ML estimates (not calculations).

compound	space group	functional	v$_F$,rms [×10⁵ m/s]
ScSeSn2	P3	ML-r2SCAN	5.13
Ca$_4$LaIn$_2$	No. 166	ML-r2SCAN	2.55